{"formula": "lanthanum oxide fluoride", "sg": "R-3m", "case": "O vacancy", "xc": "ML-DD-RSH-CAM", "remark": "further charges may be stable", "charge-state transition level (+/0) referenced to the VBM [eV]": 5.81}